{"compound": "amorphous Hf0.8Mg0.2O1.1N0.47 deposited on 1L-WSe2", "method": "ML-r2SCAN with hybrid band edges", "remark": "a learned potential made the glass; this method failed a lab check", "conduction-band offset (insulator minus the semiconductor) [eV]": 1.62}
{"compound": "amorphous Ti0.8Hf0.2O1.45N0.36 deposited on GaN", "method": "ML-r2SCAN with hybrid band edges", "remark": "a learned potential made the glass; this method failed a lab check", "conduction-band offset (insulator minus the semiconductor) [eV]": 0.32}
{"compound": "amorphous ZnS0.73N0.18 deposited on GaN", "method": "ML-r2SCAN with hybrid band edges", "remark": "a learned potential made the glass; this method failed a lab check", "conduction-band offset (insulator minus the semiconductor) [eV]": 0.67}
{"compound": "amorphous Hf0.7Sn0.3O1.71N0.19 on Si", "method": "ML-r2SCAN with hybrid band edges", "remark": "a learned potential made the glass; this method failed a lab check", "conduction-band offset (insulator minus the semiconductor) [eV]": 0.57}
{"compound": "amorphous Si0.7Mg0.3O1.7 deposited on InAlAs2", "method": "ML-r2SCAN with hybrid band edges", "remark": "a learned potential made the glass; this method failed a lab check", "conduction-band offset (insulator minus the semiconductor) [eV]": 2.84}
{"compound": "amorphous Sc0.8Hf0.2O1.6 deposited on InGaAs2", "method": "ML-r2SCAN with hybrid band edges", "remark": "a learned potential made the glass; this method failed a lab check", "conduction-band offset (insulator minus the semiconductor) [eV]": 2.82}
{"compound": "amorphous Al0.9Zn0.1O1.45 deposited on 4H-SiC", "method": "ML-r2SCAN with hybrid band edges", "remark": "a learned potential made the glass; this method failed a lab check", "conduction-band offset (insulator minus the semiconductor) [eV]": 0.62}
{"compound": "amorphous GeO2 deposited on 1L-MoS2", "method": "ML-r2SCAN with hybrid band edges", "remark": "a learned potential made the glass; this method failed a lab check", "conduction-band offset (insulator minus the semiconductor) [eV]": 0.81}
{"compound": "amorphous Ta0.6Si0.4O2.3 deposited on In2AsP", "method": "ML-r2SCAN with hybrid band edges", "remark": "a learned potential made the glass; this method failed a lab check", "conduction-band offset (insulator minus the semiconductor) [eV]": 2.57}
{"compound": "amorphous Mg0.6Ga0.4O1.2 on monolayer MoSe2", "method": "ML-r2SCAN with hybrid band edges", "remark": "a learned potential made the glass; this method failed a lab check", "conduction-band offset (insulator minus the semiconductor) [eV]": 1.53}
{"compound": "amorphous Al0.6Y0.4O1.5 deposited on 4H-SiC", "method": "ML-r2SCAN with hybrid band edges", "remark": "a learned potential made the glass; this method failed a lab check", "conduction-band offset (insulator minus the semiconductor) [eV]": 0.78}
{"compound": "amorphous Al0.8Ta0.2O1.7 deposited on GaSb", "method": "ML-r2SCAN with hybrid band edges", "remark": "a learned potential made the glass; this method failed a lab check", "conduction-band offset (insulator minus the semiconductor) [eV]": 2.24}
{"compound": "amorphous Hf0.7Lu0.3O1.85 on 4H-SiC", "method": "ML-r2SCAN with hybrid band edges", "remark": "a learned potential made the glass; this method failed a lab check", "conduction-band offset (insulator minus the semiconductor) [eV]": 0.72}
{"compound": "amorphous Ba2Ga2O5 deposited on 1L-MoSe2", "method": "ML-r2SCAN with hybrid band edges", "remark": "a learned potential made the glass; this method failed a lab check", "conduction-band offset (insulator minus the semiconductor) [eV]": 2.39}
{"compound": "amorphous Pr1O1.29N0.14 on Si", "method": "ML-r2SCAN with hybrid band edges", "remark": "a learned potential made the glass; this method failed a lab check; 4f levels left out", "conduction-band offset (insulator minus the semiconductor) [eV]": 1.26}
{"compound": "amorphous La0.6Al0.4O1.5 deposited on GaN", "method": "ML-r2SCAN with hybrid band edges", "remark": "a learned potential made the glass; this method failed a lab check", "conduction-band offset (insulator minus the semiconductor) [eV]": 1.99}
{"compound": "amorphous Ba0.8Hf0.2O1.2 deposited on 1L-WSe2", "method": "ML-r2SCAN with hybrid band edges", "remark": "a learned potential made the glass; this method failed a lab check", "conduction-band offset (insulator minus the semiconductor) [eV]": 2.65}
{"compound": "amorphous Er0.6Ti0.4O1.7 on InGaAs2", "method": "ML-r2SCAN with hybrid band edges", "remark": "a learned potential made the glass; this method failed a lab check; 4f levels left out", "conduction-band offset (insulator minus the semiconductor) [eV]": 2.27}
{"compound": "amorphous Nb0.8Nd0.2O2.3 deposited on GaN", "method": "ML-r2SCAN with hybrid band edges", "remark": "a learned potential made the glass; this method failed a lab check; 4f levels left out", "conduction-band offset (insulator minus the semiconductor) [eV]": 1.01}
{"compound": "amorphous TiZnO3 on Si", "method": "ML-r2SCAN with hybrid band edges", "remark": "a learned potential made the glass; this method failed a lab check", "conduction-band offset (insulator minus the semiconductor) [eV]": 0.47}
{"compound": "amorphous TiO1.22N0.52 deposited on 1L-WS2", "method": "ML-r2SCAN with hybrid band edges", "remark": "a learned potential made the glass; this method failed a lab check", "conduction-band offset (insulator minus the semiconductor) [eV]": -0.04}
{"compound": "amorphous Zr0.6Ta0.4O2.2 deposited on 1L-WSe2", "method": "ML-r2SCAN with hybrid band edges", "remark": "a learned potential made the glass; this method failed a lab check", "conduction-band offset (insulator minus the semiconductor) [eV]": 0.66}
{"compound": "amorphous Zr0.9Zn0.1O1.9 deposited on 4H-SiC", "method": "ML-r2SCAN with hybrid band edges", "remark": "a learned potential made the glass; this method failed a lab check", "conduction-band offset (insulator minus the semiconductor) [eV]": 0.33}
{"compound": "amorphous Sm0.6Ta0.4O1.9 deposited on 4H-SiC", "method": "ML-r2SCAN with hybrid band edges", "remark": "a learned potential made the glass; this method failed a lab check; 4f levels left out", "conduction-band offset (insulator minus the semiconductor) [eV]": 0.25}
{"compound": "amorphous Nb0.9Zr0.1O2.45 on monolayer WSe2", "method": "ML-r2SCAN with hybrid band edges", "remark": "a learned potential made the glass; this method failed a lab check", "conduction-band offset (insulator minus the semiconductor) [eV]": -0.43}
{"compound": "amorphous Sm0.9Ta0.1O1.6 deposited on 4H-SiC", "method": "ML-r2SCAN with hybrid band edges", "remark": "a learned potential made the glass; this method failed a lab check; 4f levels left out", "conduction-band offset (insulator minus the semiconductor) [eV]": -0.13}
{"compound": "amorphous Ta0.6Si0.4O2.3 deposited on InGaP2", "method": "ML-r2SCAN with hybrid band edges", "remark": "a learned potential made the glass; this method failed a lab check", "conduction-band offset (insulator minus the semiconductor) [eV]": 1.53}
{"compound": "amorphous Zr0.6Hf0.4O1.22N0.52 deposited on InAlAs2", "method": "ML-r2SCAN with hybrid band edges", "remark": "a learned potential made the glass; this method failed a lab check", "conduction-band offset (insulator minus the semiconductor) [eV]": 0.92}
{"compound": "amorphous Sc0.9Al0.1O1.5 deposited on Ge", "method": "ML-r2SCAN with hybrid band edges", "remark": "a learned potential made the glass; this method failed a lab check", "conduction-band offset (insulator minus the semiconductor) [eV]": 2.71}
{"compound": "amorphous Mg0.8Nd0.2O1.1 deposited on Ge", "method": "ML-r2SCAN with hybrid band edges", "remark": "a learned potential made the glass; this method failed a lab check; 4f levels left out", "conduction-band offset (insulator minus the semiconductor) [eV]": 2.47}
{"compound": "amorphous Sn0.6Dy0.4O1.8 deposited on GaN", "method": "ML-r2SCAN with hybrid band edges", "remark": "a learned potential made the glass; this method failed a lab check; 4f levels left out", "conduction-band offset (insulator minus the semiconductor) [eV]": -0.42}
{"compound": "amorphous Nb0.7Y0.3O2.2 deposited on GaN", "method": "ML-r2SCAN with hybrid band edges", "remark": "a learned potential made the glass; this method failed a lab check", "conduction-band offset (insulator minus the semiconductor) [eV]": 1.00}